formula, symmetry, system, theory, remark, result
"AlPSb (12.5% Sb)/GaP heterostructure, pseudomorphic on GaSb(001)", -, -, ML-HSE06 + SOC, this method failed a lab check, valence band discontinuity ΔEv (positive if higher in AlP0.875Sb0.125) -0.26 eV
K3Zn2F7, I4/mmm, sulfur atom occupying a fluorine lattice site (SF), ML-hybrid DFT (HSE06), further charges may be stable, transition level ε(+1/0) measured from the VBM 1.78 eV
Rb6HfTe2MoO13, C2/c, -, ML-r²SCAN and HSE06, -, high-frequency dielectric constant 3.39
La3GeTe2, C2/m, -, ML-r²SCAN+rVV10, -, shear modulus 33.3 GPa
ML SnSe/HfTe2, -, -, ML-r²SCAN+rVV10 with HSE06 band edges, this method failed a lab check, electron injection barrier 1.44 eV
La4As3S(110) surface, Cmmm, -, ML-DFT (r2SCAN), -, surface energy 1.31 J/m2
LaYCu2GeSi, P3m1, -, ML-DFT (r2SCAN), -, ΔHf -0.72 eV per atom
CaVO2(PO4), P21/c, "(001) surface, from the bulk band edges", ML-hybrid DFT (HSE06), -, ionisation energy 8.84 eV